# A fitted model's guesses for possibly hypothetical materials (not calculations)

When melt-quenched amorphous (La2O3)0.379(HfO2)0.317(SiO2)0.193(BaO)0.11 is calculated with ML-r2SCAN+rVV10 (remark: a learned potential made the glass), the E_form is -3.62 eV/atom. We ran ML-r2SCAN+rVV10 on BeGeLi2O4 (P63/mmc) and found that its electron effective mass m* is 0.52 m_e. When the interface between FeNi and a-Al2O3 is calculated with ML-r2SCAN (remark: a learned potential made the glass; this method failed a lab check), the WF_eff is 4.43 eV. When the Pt (001)/FeSi-structured RhSi (001) interface is calculated with ML-r2SCAN+rVV10 (remark: this method failed a lab check), the ideal work of separation is 4.17 J/m^2. When ML antimonene/NiAl (110) is calculated with ML-r2SCAN+rVV10 with HSE06 band edges (remark: this method failed a lab check), the electron Schottky barrier is 0.67 eV. We ran ML-r2SCAN+rVV10 on ML MoSSe (Se side down)/Mo (110) and found that its unrelaxed work of separation W_sep is 1.60 J/m^2. We ran ML-r2SCAN+rVV10 with HSE06 band edges on a film of TiSi2 (001) [Fddd] on MnTe (10-10) [P63/mmc], lattice match 3 (remark: this method failed a lab check) and found that its electron Schottky barrier is 0.74 eV. When In0.625Ga0.375P/In0.75Al0.25As0.25P0.75 on Zn0.5Cd0.5Se(001) is calculated with ML-HSE06+SOC (remark: this method failed a lab check), the valence-band offset (first layer minus the second layer) is 0.09 eV.